Estimated by a model fitted to DFT

estimated r2SCAN+rVV10 run on Ti (0001) bonded to sinoite-type Si2N2O (110) (remark: this method failed its lab check) finished: work of separation (WoS) = 3.14 J/m2
estimated r2SCAN+rVV10 run on cubic YAg (110)/tetragonal VNi3 (101) junction finished: work of interfacial separation = 3.61 J/m2
estimated r2SCAN+rVV10 run on cubic NdTe (100)/monoclinic La2SiO5 (010) junction (remark: this method failed a lab check: work of separation) finished: work of interfacial separation = 0.83 J/m2
estimated r2SCAN+rVV10 run on Pd (001) bonded to rock salt-type HfC (110) (remark: this method has passed no lab check, and failed one on pairs that react) finished: work of separation (WoS) = 4.46 J/m2